{"compound": "MnGaMgF6", "space_group": "P-31c", "method": "ML-r2SCAN+U shifted to the HSE06 gap", "η_max of an ideal 0.5 μm thick solar cell (direct transitions only) [%]": 0.0}
{"compound": "CoBa", "space_group": "R-3m", "method": "ML-r2SCAN+rVV10", "spin polarization at the Fermi level [%]": -17}
{"compound": "Sn3Mn4Ba", "space_group": "P4/mmm", "method": "ML-r²SCAN", "cohesive energy with SOC [eV/atom]": 3.25}
{"compound": "Sr2Mg6In3", "space_group": "P-62m", "method": "ML-r²SCAN", "optical reflectivity R at 550 nm [%]": 57.4}